At the ML-r2SCAN level, Au2Sc (space group P-31m) shows an imaginary dielectric function ε2 (interband only) at 0.75 eV of 14.4.
At the ML-r2SCAN level, GaPd5As (space group P4/mmm) shows an imaginary dielectric function ε2 (interband only) at 0.75 eV of 33.5.